non-crystalline Zr81Ni19 (at.%); ML-r²SCAN (remark: a learned potential made the glass; the modulus is about 15% above a fully relaxed glass's); tensile modulus: 67 GPa
lutetium bismuth hafnium oxide Lu2Bi2Hf3O12 in P-1, triclinic; ML-r²SCAN (remark: without LO-TO splitting); maximum zone-center phonon frequency (no LO-TO splitting): 753 cm^-1
WO3 in P21/c, Cl on O's site; an ML model of the study of a defect (r²SCAN, against HSE06's band edges) (remark: further charges may be stable); E_f(defect) at EF = (EV + EC)/2 for the most favorable chemical potentials: -0.2 eV
InSiTe in I41md, tetragonal; ML-HSE06; estimated band gap: 0.9 eV
calcium aluminum nitride Ca3Al2N4 in R3c, rhombohedral, (11-20) face; ML-r²SCAN; valence band maximum below the vacuum level: 2.8 eV
BaFe2(AsO4)2 in P1; ML-r²SCAN+U; effective mass of electrons: 0.5 mₑ
Ca-Pt-Au compound Ca4PtAu in P4/mmm, tetragonal; ML-r²SCAN; compression modulus: 39 GPa
pyrostilpnite silver orthothioantimonite, vacancy on the silver sublattice; ML-r²SCAN with HSE06 band edges (remark: further charges may be stable); (-1/0) charge transition level above the VBM: 0.1 eV
potassium iron phosphide KFe2P4 in I4/mmm, tetragonal; ML-r²SCAN+rVV10, from the Fermi surface; average plasma frequency: 2.6 eV
magnesium zinc telluride Mg2ZnTe3 in Cc, monoclinic; ML-r²SCAN+rVV10 (remark: without LO-TO splitting); maximum zone-center phonon frequency (no LO-TO splitting): 267 cm^-1
K3VO3Se in P21/m, monoclinic, vacancy on the oxygen sublattice, under the most favorable growth conditions for the defect; ML-r²SCAN with HSE06 band edges (remark: further charges may be stable); formation energy for EF in the middle of the band gap: 1.0 eV
monoclinic TaS3(10-1)/perovskite YScO3(100) stack; ML-r²SCAN+rVV10 (remark: this method failed a lab check); interfacial work of separation: 0.5 J m⁻²